Throughout this document, values are a machine-learned model's estimates of what the named functional would produce, not calculations or measurements. Some random noise has been added.

Note that the ML-r²SCAN separation energy per unit area (after relaxation, impurity kept on the side that minimizes the energy) for Sn(100) bonded to rock salt-structured VC(001) with 3.9 atoms of aluminum per square nanometre in between (remark: not checked against measurements) is 0.9 J/m².
The ML-r²SCAN number for the separation energy per unit area (after relaxation, impurity kept on the side that minimizes the energy) of the interface between Au(001) and rutile-structured IrO2(100) containing sulfur impurities at 4.7e14 cm⁻² (remark: not checked against measurements) is 0.6 J/m².
With the ML-r²SCAN functional, the segregation energy per atom (most stable interface position minus a position inside the semiconductor) for an extra nitrogen atom between lattice sites located at the Si(110)/Be boundary (remark: an idealized interface) works out to -2.6 eV.
Result for one sodium atom in an interstitial position bound to a vacancy whose nearest neighbours include three Ge in Si, ML-HSE06 level, incremental binding energy (separate cluster and interstitial minus the combined complex, all neutral): 2.1 eV.
The relaxed interfacial work of separation for Sc(0001) on spinel-structured MgAl2O4(001) with chlorine at a coverage of 1/3 ML between them (remark: not checked against measurements), according to ML-r²SCAN, is 0.50 J/m².
ML-r²SCAN segregation energy (negative when the best interface site is more stable than a site inside the semiconductor) for the NiGe/Si(110) heterointerface hosting a substitutional nitrogen atom (remark: an idealized interface): -2.00 eV.
The ML-HSE06 prediction for the pair binding energy (neutral pair from neutral constituents, positive means attraction) of the palladium–hafnium complex (Pd_Ga–Hf_i) in cubic GaAs is 2.2 eV.
System: a single ZnN2V defect in diamond-cubic germanium; functional: ML-HSE06; total complex binding energy (summed formation energies of the neutral constituents minus that of the neutral cluster): 4.50 eV.
The binding energy E$_b$ for neutral pair from neutral constituents (positive if bound) obtained with ML-HSE06 for a pair made of interstitial Hf and Ag on the Ge site in zinc-blende SiGe (alloy in an ordered configuration) is 2.49 eV.
Turning to B-terminated aluminium diboride-structured VB2(0001) covered first with boron impurities at 1.1e15 cm⁻² and then with Al(111) (remark: not checked against measurements), the ML-r²SCAN relaxed separation work amounts to about 1.26 J/m².
